ML-r2SCAN+rVV10 with HSE06 band edges gives the cubic TbNiSb(110)/cubic InSb(110) interface (remark: 4f levels left out) a valence offset (film less substrate) of 0.32 eV. ML-r2SCAN+rVV10 with HSE06 band edges gives I41/a SrMoO4(001) on P63/mmc GaS(0001), fit 2 a valence offset (film less substrate) of -2.09 eV.